Surrogate-model predictions

ML-estimated DFT-r2SCAN run on InP in F-43m, He migration by the interstitial mechanism, zinc-blende, charge 0 finished: migration barrier = 0.82 eV
ML-DFT-HSE06 run on monoclinic HfO2, La-P pair (La_Hf–P_O) finished: pairing energy for La_Hf′ + P_O′ → (La_Hf-P_O)′′ (positive if bound) = -0.11 eV
estimated DFT-HSE06 run on GaSb, Be-Cr pair (Be_Ga–Cr_i) finished: pairing energy for Be_Ga′ + Cr_i^× → (Be_Ga-Cr_i)′ (positive if bound) = 0.17 eV
ML-DFT-r2SCAN run on Si2N2O in Cmc21, S migration by the interstitial mechanism, orthorhombic, charge +1 finished: migration barrier = 0.75 eV
ML-DFT-r2SCAN run on TiO2 in P42/mnm, Fe migration by the interstitial mechanism, rutile, charge +2 finished: migration barrier = 1.45 eV
surrogate DFT-r2SCAN run on ZnTe, La_i migration, +3 charge state finished: migration barrier = 1.25 eV
ML-estimated DFT-r2SCAN run on tetragonal ZrO2, Ge_i migration, -2 charge state finished: migration barrier = 1.16 eV
ML-predicted DFT-HSE06 run on HfSiO4 in I41/amd, B on Si's site next to Sc on Si's site finished: pairing energy for E_F at midgap (positive if bound) = -0.15 eV
estimated DFT-HSE06 run on alpha-quartz SiO2 in P3221, Al on Si's site next to N on O's site (remark: shallow levels aren't counted) finished: charge-state transition level (+1/+2) under the CBM = 6.88 eV
ML-DFT-HSE06 run on bixbyite In2O3 in Ia-3, No. 206, Y-Zr pair (Y_In–Zr_In) finished: pairing energy for E_F at midgap (positive if bound) = 0.07 eV
ML-estimated DFT-HSE06 run on 3C-SiC in F-43m, C on Si's site next to Cl on C's site finished: pairing energy for C_Si^× + Cl_C^• + e⁻ → (C_Si-Cl_C)^× (positive if bound) = 2.43 eV
ML-DFT-HSE06 run on AlN, Zr-Na pair (Zr_Al–Na_i) finished: pairing energy for E_F at the VBM (positive if bound) = -0.4 eV
estimated DFT-HSE06 run on wurtzite BeO, Ca-K pair (Ca_Be–K_Be) finished: pairing energy for E_F at the VBM (positive if bound) = 0.71 eV
estimated DFT-HSE06 run on GaN, Si-O pair (Si_Ga–O_i) (remark: shallow levels aren't counted) finished: charge-state transition level (-1/+1) referenced to the VBM = 2.28 eV
ML-estimated DFT-HSE06 run on HfZrO4 in Pc, No. 7, Fe-Na pair (Fe_Zr–Na_Hf), ordered alloy finished: pairing energy for Fe_Zr′ + Na_Hf′′′ → (Fe_Zr-Na_Hf)′′′′ (positive if bound) = -0.25 eV
ML-predicted DFT-HSE06 run on molybdenite (MoS2) in P6_3/mmc, No. 194, Mn-Se pair (Mn_Mo–Se_S) finished: pairing energy for Mn_Mo^× + Se_S^× → (Mn_Mo-Se_S)^× (positive if bound) = 0 eV
ML-predicted DFT-r2SCAN run on Ge in Fd-3m, Ti migration by the interstitial mechanism, diamond-cubic, charge +3 finished: migration barrier = 1.17 eV
estimated DFT-HSE06 run on GaAs, Si-Y pair (Si_As–Y_Ga) finished: pairing energy for Si_As′ + Y_Ga^× → (Si_As-Y_Ga)′ (positive if bound) = -0.12 eV
ML-estimated DFT-HSE06 run on CuAu-I ordered InGaAs2 in P-4m2, Hf on Ga's site next to interstitial Na, an ordered alloy finished: pairing energy for neutral defects (positive if bound) = -0.23 eV
ML-predicted DFT-r2SCAN run on orthorhombic NiSi, H_i migration finished: migration barrier = 0.54 eV
ML-DFT-r2SCAN run on rock-salt TaC, diffusion of the P_Ta-V_Ta complex finished: migration barrier = 4.46 eV
surrogate DFT-HSE06 run on zircon (ZrSiO4), Be-Br pair (Be_Si–Br_O) finished: pairing energy for Be_Si^• + Br_O^•• → (Be_Si-Br_O)^••• (positive if bound) = 2.55 eV
ML-predicted DFT-r2SCAN run on rhombohedral LiTaO3, N_i migration, -1 charge state finished: migration barrier = 0.93 eV
ML-DFT-HSE06 run on tungstenite (WS2) in P6_3/mmc, No. 194, In-Mo pair (In_W–Mo_W) finished: pairing energy for In_W′′ + Mo_W^× → (In_W-Mo_W)′′ (positive if bound) = -0.16 eV
surrogate DFT-r2SCAN run on zinc-blende BAs, diffusion of the Ta_B-V_B complex, +1 charge state finished: migration barrier = 3.97 eV
estimated DFT-HSE06 run on h-BN in P6_3/mmc, No. 194, Sn-Sr pair (Sn_B–Sr_B) finished: pairing energy for E_F at midgap (positive if bound) = 1.49 eV
ML-DFT-HSE06 run on MgO, Nb-P pair (Nb_Mg–P_O) finished: pairing energy for Nb_Mg^••• + P_O^• → (Nb_Mg-P_O)^•••• (positive if bound) = -0.77 eV
estimated DFT-HSE06 run on Si, Ga-Se pair (Ga_Si–Se_Si) (remark: shallow levels aren't counted) finished: charge-state transition level (0/+1) referenced to the VBM = 0.97 eV
surrogate DFT-HSE06 run on C-type Y2O3, Na-O pair (Na_i–O_i) finished: pairing energy for Na_i^• + O_i^• → (Na_i-O_i)^•• (positive if bound) = -0.2 eV
estimated DFT-HSE06 run on zinc-blende SiGe, P-Be pair (P_Si–Be_i), ordered alloy finished: pairing energy for P_Si^• + Be_i^× → (P_Si-Be_i)^• (positive if bound) = 0.2 eV
ML-predicted DFT-r2SCAN run on CoSi2 in Fm-3m, Mg migration by the vacancy mechanism, fluorite-type, on Si's site, paired with a vacancy of Si finished: migration barrier = 2.02 eV
surrogate DFT-HSE06 run on β-Ga2O3 in C2/m, P on Ga's site next to interstitial Be (remark: shallow levels aren't counted) finished: charge-state transition level (0/+2) referenced to the VBM = 3.98 eV